Task: estimate the ML-r2SCAN+rVV10 with HSE06 band edges result for Cl-site S (S_Cl) in cubic Cs2NaErCl6 (space group Fm-3m, No. 225) (at the allowed chemical potentials that minimize its formation energy) (remark: further charges may be stable).
Answer: defect formation energy with E_F halfway between the VBM and CBM 1.24 eV

Task: estimate the ML-r2SCAN+rVV10 result for TiSi(001) (FeB type) covered by Sr(111) (remark: this method failed a lab check).
Answer: interfacial cleavage energy 1.57 J m-2

Task: estimate the ML-r2SCAN+D3 result for amorphous Ge22Si62S16 (remark: a learned potential made the glass).
Answer: form. energy -0.28 eV atom⁻¹

Task: estimate the ML-r2SCAN+rVV10 with HSE06 band edges result for Au(111) on SnO2(110) (rutile structure).
Answer: electron barrier height -0.04 eV